TiH2 on ZnO(0001) by ML-r2SCAN with HSE06 band edges (remark: this method failed a lab check) → n-SBH -0.45 eV
Ti3Ga/AlGaAs2(110) contact by ML-r2SCAN with HSE06 band edges (remark: this method failed a lab check) → n-SBH 0.66 eV
ScAs/AlGaN2(0001) contact by ML-r2SCAN with HSE06 band edges (remark: this method failed a lab check) → n-SBH 1.78 eV
OsB2/Si(001) contact, with interfacial Sc by ML-r2SCAN with HSE06 band edges (remark: this method failed a lab check) → n-SBH 0.38 eV
AuAl2/AlGaN2(10-10) contact by ML-r2SCAN with HSE06 band edges (remark: this method failed a lab check) → n-SBH 1.75 eV
YS on Si(110) by ML-r2SCAN with HSE06 band edges (remark: this method failed a lab check) → n-SBH 0.73 eV
RhGa on AlN(10-10) by ML-r2SCAN with HSE06 band edges (remark: this method failed a lab check) → n-SBH 2.85 eV
Ni4B3/Ge(001) contact by ML-r2SCAN with HSE06 band edges (remark: this method failed a lab check) → n-SBH 0.56 eV
V2C/Ga2AsSb(110) contact by ML-r2SCAN with HSE06 band edges (remark: this method failed a lab check) → n-SBH 0.01 eV
Ta2Ni/SiGe(110) contact by ML-r2SCAN with HSE06 band edges (remark: this method failed a lab check) → n-SBH 0.65 eV
Y3Au2/Ga2AsP(001) contact by ML-r2SCAN with HSE06 band edges (remark: this method failed a lab check) → n-SBH 0.72 eV
CaSi2/c-BN(001) contact by ML-r2SCAN with HSE06 band edges (remark: this method failed a lab check) → n-SBH 3.19 eV